Estimated by a model fitted to DFT

film of CoSi(100) [P2_13] on BaZnOS(010) [Cmcm]
functional: ML-r²SCAN+rVV10
remark: this method failed a lab check: work of separation
work of interfacial separation: 0.85 J/m2

TiO2(001) (anatase structure) with a Mo(110) overlayer
functional: ML-r²SCAN+rVV10
remark: this method failed a lab check: a work of adhesion's change between two substrates
work of separation (WoS): 2.22 J/m2

film of Nb3Ge(111) [Pm-3n] on InSe(0001) [P6_3/mmc]
functional: ML-r²SCAN+rVV10
remark: this method failed a lab check: work of separation
work of interfacial separation: 2.04 J/m2

P4/mmm FePt(100) on F-43m ZnS(100)
functional: ML-r²SCAN+rVV10
remark: this method failed a lab check: work of separation
work of interfacial separation: 1.5 J/m2

film of PtSn(10-11) [P6_3/mmc] on WC(10-10) [P-6m2]
functional: ML-r²SCAN+rVV10
work of interfacial separation: 2.8 J/m2

film of Mo3Si(111) [Pm-3n] on Ho(0001) [P6_3/mmc]
functional: ML-r²SCAN+rVV10
work of interfacial separation: 3.82 J/m2

I-42m Cu2CdSiTe4(103) on Cmcm KCuO2(110)
functional: ML-r²SCAN+rVV10
work of interfacial separation: 0.4 J/m2

film of LaNi2(100) [Fd-3m] on CoGa(110) [Pm-3m]
functional: ML-r²SCAN+rVV10
work of interfacial separation: 2.94 J/m2